Values estimated by a neural network for known or invented materials (not calculations)

ML-DFT-r2SCAN run on SrSnS3 (Cmcm, no. 63), absolute temperature 300 K finished: isotope-pure lattice thermal conductivity (LTC) = 3.5 W/(m·K)
ML-DFT-r2SCAN run on Pt2Ni5Cu (Pbam) finished: Drude plasma frequency = 5.07 eV
ML-r2SCAN+rVV10 run on monolayer ZrSe2 on Tl(0001) finished: unrelaxed separation energy per unit area = 0.62 J/m²
ML-r2SCAN+rVV10 run on Ir(111) in contact with MoB(112) (remark: this method failed a lab check) finished: work of interfacial separation per unit area = 4.84 J/m²
ML-DFT-r2SCAN run on Pt19Sn12 (C2, no. 5) finished: modulus of rigidity (G) = 40.4 GPa
ML-DFT-r2SCAN run on Ta2MoCo (P4mm, no. 99) finished: estimated band gap E_g = 0.00 eV
ML-DFT-r2SCAN run on Tb2Cu8Ni6As3Pd5 (Cmcm, no. 63) finished: Drude plasma frequency = 3.06 eV
ML-r2SCAN+rVV10 run on ZnNb5 (P-3m1, no. 164), (10-12) surface plane finished: work function = 4.42 eV
ML-DFT-PBEsol run on TiCr2Ag (Immm, no. 71) finished: modulus of rigidity (G) = 59 GPa
ML-RPBE run on Ni2Sc (I41/amd), (116) surface finished: energy of hydrogen adsorption with the revised Perdew–Burke–Ernzerhof (RPBE) functional = -0.72 eV
ML-DFT-r2SCAN run on Al2O3 with a largely disordered AlAu overlayer (remark: a learned potential made the glass) finished: unrelaxed interfacial separation energy per unit area = 1.92 J/m²
ML-vdW-DF3-opt2 run on sodamide (P2_1/m, no. 11) finished: estimated band gap E_g = 2.06 eV
ML-DFT-r2SCAN run on calcium metasilicate (Cmcm, no. 63), neutral vacancy on the O sublattice, O-rich limit finished: formation energy = 6.37 eV
ML-r2SCAN+rVV10 run on RbY6BePb2I17 (P21) finished: heat of formation = -1.38 eV per atom
an ML model of a learned potential run on amorphous Si37Mg35Y28 oxide finished: mass density ρ_m = 3.54 g cm⁻³
ML-r2SCAN+rVV10 run on C9H15ThSe7 (P21) finished: heat of formation = -0.18 eV per atom
an ML model of a learned potential run on a-Ga–Ge–Si–Te (26 at.% Ga, 6 at.% Ge, 7 at.% Si and 61 at.% Te) finished: mass density ρ_m = 4.98 g cm⁻³
an ML model of a learned potential run on a-SiTaON (32.8 at.% Si, 2.1 at.% Ta, 53.4 at.% O and 11.7 at.% N) finished: mass density ρ_m = 2.75 g cm⁻³
ML-r2SCAN with HSE06 band edges run on lanthanum disilicate (C2/m, no. 12), La-site Zr, growth conditions most conducive to defect formation (remark: further charges may be stable) finished: energy of defect formation with the Fermi level at the gap centre = -0.31 eV
an ML model of a learned potential run on a-GaLaON (27.1 at.% Ga, 14 at.% La, 53.6 at.% O and 5.3 at.% N) finished: mass density ρ_m = 5.06 g cm⁻³
ML-r2SCAN+rVV10 run on Fr2La4Am4Ru2Cl17 (C2/m, no. 12) finished: modulus of rigidity (G) = 11.9 GPa
ML-DFT-r2SCAN run on ErHfIr6 (P4/mmm, no. 123), (110) surface plane finished: specific surface energy = 2.51 J/m²
ML-r2SCAN+rVV10 run on AlZrTaO6 (P4_2nm, no. 102), (110) surface plane finished: specific surface energy = 1.32 J/m²
ML-DFT-r2SCAN run on Eu5Hf3S12 (P-62m, no. 189), neutral vacancy on the Hf sublattice, Hf-rich limit finished: formation energy = 7.38 eV